crystalline Ti3AlN4/a-Al2O3 by ML-r²SCAN (remark: a learned potential made the glass) -> work of adhesion Wad for rigid separation 1.45 J/m²